{"compound": "Cd2Nb2O7 (cadmium niobium oxide)", "space_group": "Cmc21, orthorhombic", "system": "(010) facet", "method": "ML-r²SCAN+rVV10", "ionization energy [eV]": 7.15}
{"compound": "Ba8Sr6AlIn3Ag2", "space_group": "I4/mmm", "method": "ML-r2SCAN meta-GGA", "predicted band gap [eV]": 0.00}
{"compound": "InxGa1−xP (x = 0.5)/Si1−xGex (x = 0.59375) heterojunction on a (001) Ge substrate", "method": "ML-HSE06+SOC", "remark": "this method failed a lab check", "hole barrier from the first layer into the second [eV]": -0.68}
{"compound": "cubic TaN(100) on top of cubic Ar(110)", "method": "ML-r²SCAN+rVV10", "remark": "this method failed a lab check", "work of separation [J/m²]": 0.21}
{"compound": "AgAlSi2As4", "space_group": "I-42m, tetragonal", "system": "Si–Al antisite pair, charge: 0", "method": "ML-r2SCAN meta-GGA", "energy to exchange two nearby atoms [eV]": 0.38}
{"compound": "ordered In0.6Al0.4N", "space_group": "Cmc21, orthorhombic", "system": "(310) facet", "method": "ML-r2SCAN meta-GGA", "ionization energy [eV]": 5.33}
{"compound": "Ti3Tl3Sn3Bi5MoO24", "space_group": "P-1, triclinic", "method": "ML-HSE06 hybrid DFT", "electronic permittivity": 5.12}
{"compound": "KNb3O8", "space_group": "Cmcm", "system": "Si on Nb's site", "method": "ML-r²SCAN with HSE06 band edges", "remark": "further charges may be stable", "transition level above valence band (0/-1) [eV]": 1.62}
{"compound": "Cr3Ga intermetallic", "space_group": "Pm-3n, cubic", "system": "(111) facet", "method": "ML-r2SCAN meta-GGA", "work function [eV]": 4.06}
{"compound": "LaxBi1−xScO3 (x = 0.5)/KTaO3 heterojunction on a (001) KTa0.75Nb0.25O3 substrate", "method": "an ML model of a dielectric-dependent hybrid+SOC", "remark": "this method failed a lab check", "electron barrier from the first layer into the second [eV]": -1.02}
{"compound": "MgAu on β-Ga2O3(100)", "method": "ML-r²SCAN with HSE06 band edges", "remark": "this method failed a lab check", "electron barrier [eV]": 0.14}
{"compound": "Fe3B2Si3O12", "space_group": "Ia-3d", "method": "ML-r²SCAN+U", "remark": "without LO-TO splitting", "highest zone-center phonon [cm⁻¹]": 1154}
{"compound": "ZrZnAu intermetallic", "space_group": "Cmc21, orthorhombic", "system": "(023) facet", "method": "ML-r2SCAN meta-GGA", "work function [eV]": 4.08}
{"compound": "a-Al0.6La0.4O1.29N0.14/GaN gate stack", "method": "ML-r²SCAN with hybrid band edges", "remark": "a learned potential made the glass; this method failed a lab check", "electron barrier [eV]": 1.99}
{"compound": "Ni3Al on an a-HfO2 substrate", "method": "ML-r2SCAN meta-GGA", "remark": "a learned potential made the glass; this method failed a lab check", "effective work function [eV]": 4.09}
{"compound": "Ru in Rh at 700 K", "method": "ML-r2SCAN meta-GGA", "free energy of segregation to grain boundaries [eV]": -0.10}
{"compound": "ordered Sr0.5Ca0.5ScSiRh", "space_group": "P63mc, hexagonal", "method": "ML-r2SCAN meta-GGA", "shear modulus [GPa]": 33.5}
{"compound": "KSbP3F13", "space_group": "P-1, triclinic", "system": "at a temperature of 300 K", "method": "ML-r2SCAN meta-GGA", "isotopically pure lattice thermal conductivity [W/(m K)]": 0.52}
{"compound": "single-layer SnS in contact with IrTe2", "method": "ML-r²SCAN+rVV10", "unrelaxed work of separation [J/m²]": 0.39}
{"compound": "La3Be on an a-HfO2 substrate", "method": "ML-r2SCAN meta-GGA", "remark": "a learned potential made the glass; this method failed a lab check", "effective work function [eV]": 3.30}
{"compound": "AgErTi2O6", "space_group": "Pmn21", "system": "(122) surface", "method": "ML-r²SCAN+rVV10", "surface energy [J/m²]": 1.37}
{"compound": "Ta3Zr5 intermetallic", "space_group": "P-43m, cubic", "method": "ML-r2SCAN meta-GGA", "bulk modulus [GPa]": 122}
{"compound": "GaAs1−xSbx (x = 0.0625)/In0.4375Al0.4375Ga0.125As heterojunction on a (001) InP substrate", "method": "ML-HSE06+SOC", "remark": "this method failed a lab check", "hole barrier from the first layer into the second [eV]": 0.45}
{"compound": "monolayer SnS2 on Ru(11-20)", "method": "ML-r²SCAN+rVV10", "unrelaxed work of separation [J/m²]": 7.41}
{"compound": "Ag3P11 (silver phosphide)", "space_group": "Cm, monoclinic", "system": "interstitial P (P_i) diffusion, ion charge: 2, path: the easiest", "method": "ML-r²SCAN+rVV10 on a learned potential's paths", "migration barrier [eV]": 0.66}
{"compound": "amorphous yttrium silicon aluminum oxynitride (Si/(Y+Si+Al) = 0.37, Al/(Y+Si+Al) = 0.19, N/(N+O) = 0.2)", "method": "ML-r²SCAN+rVV10", "remark": "a learned potential made the glass", "Young's modulus [GPa]": 116}
{"compound": "CaxPb1−xHfO3 (x = 0.5)/SrZrxHf1−xO3 (x = 0.75) heterojunction on a (001) PbHfO3 substrate", "method": "an ML model of a dielectric-dependent hybrid+SOC", "remark": "this method failed a lab check", "hole barrier from the first layer into the second [eV]": 1.42}
{"compound": "a-Al0.5La0.27Ta0.23O1.73", "method": "ML-r²SCAN+rVV10", "remark": "a learned potential made the glass", "Young's modulus [GPa]": 105}
{"compound": "Hf5Fe3TcAs (hafnium iron technetium arsenide)", "space_group": "P63/mmc, hexagonal", "method": "ML-r2SCAN meta-GGA", "formation energy [eV per atom]": -0.36}
{"compound": "La3PdGa5O14", "space_group": "P321", "method": "ML-r2SCAN meta-GGA", "hole mass [m_e]": 5.7}
{"compound": "β-(AlxGa1−x)2O3 (x = 0.75)/β-AlxIn1−xGaO3 (x = 0.75) heterojunction on a (−201) β-Al0.5In0.25Ga1.25O3 substrate", "method": "an ML model of a dielectric-dependent hybrid+SOC", "remark": "this method failed a lab check", "hole barrier from the first layer into the second [eV]": -0.39}
{"compound": "ordered Cd0.75Mg0.25O", "space_group": "Pmn21, orthorhombic", "method": "ML-r2SCAN meta-GGA", "electronic permittivity": 4.65}